Surrogate-model predictions (not calculations)

When Al11 Ce2 Cu2 Ni4 Rh1 (I4mm, tetragonal) is calculated with ML-r2SCAN meta-GGA, the energy of formation is -0.62 eV/atom.